Predictions of a model fitted to DFT for real and hypothetical materials (not simulated directly)

a triclinic K$_3$RbAs$_2$S$_5$(001) slab (P$\bar{1}$) (from the bulk band edges) was studied in ML-HSE, where its ionization potential equals 4.72 eV.

Within ML-r2SCAN with HSE06's shift, W–Ge–La–O glass (14.7 at.% W, 8.5 at.% Ge, 6.2 at.% La and 70.5 at.% O) (remark: a learned potential made the glass; this method failed a lab check) is found to have a predicted E$_g$ (Tauc) of 4.39 eV.

Within ML-r²SCAN, K in Pt at 550 K is found to have a free energy change per solute atom on segregation from the bulk to grain boundaries of -1.32 eV.

the tetragonal Cu$_2$ZnSnSe$_4$(100)/tetragonal Bi$_2$OS$_2$(001) interface was studied in ML-r2SCAN+rVV10 with HSE06 band edges, where its valence band lineup (Cu$_2$ZnSnSe$_4$ measured from Bi$_2$OS$_2$) equals 0.27 eV.